{"compound": "AlB₈Mo", "space_group": "Pmn2₁", "system": "(162) surface", "method": "ML-r²SCAN", "surface energy [J/m2]": 2.25}
{"compound": "GeHfO₄", "space_group": "Cmmm", "system": "cobalt atom occupying a germanium lattice site (CoGe)", "method": "ML-HSE06", "remark": "further charges may be stable", "transition level above valence band (+1/0) [eV]": 0.01}
{"compound": "Mg2HgCdSe4", "space_group": "I-42m", "method": "ML-r2SCAN and r2SCAN+rVV10", "electronic permittivity": 5.86}
{"compound": "β-Al0.75Ga1.25O3/β-Al1.25Ga0.75O3 on β-AlIn0.25Ga0.75O3(001)", "method": "an ML model of a dielectric-dependent hybrid+SOC", "remark": "this method failed a lab check", "electron barrier from the first layer into the second [eV]": 0.48}
{"compound": "C6H16Ag2N2O12", "space_group": "P-1", "method": "ML-r2SCAN+rVV10", "formation energy [eV/atom]": -0.70}
{"compound": "NS₁₃Sc₁₂", "space_group": "R-3", "method": "ML-r2SCAN+U", "remark": "without LO-TO splitting", "highest zone-center phonon frequency [cm-1]": 437}
{"compound": "C5H6BrNO4S", "space_group": "P21/c", "method": "ML-r2SCAN+rVV10, averaged at 300 K", "mean hole mass [mₑ]": 8.1}
{"compound": "AlS", "space_group": "R3m", "system": "neutral S vacancy, S-rich", "method": "ML-r2SCAN+rVV10", "formation energy [eV]": 3.92}